YTa2Cr9 (R-3m) by ML-DFT (r2SCAN) -> elastic tensor component C33 235 GPa
SrIr3Si7 (R-3c) by ML-DFT (r2SCAN) -> bulk resistivity × electron mean free path 35.9 ×10⁻¹⁶ Ω m²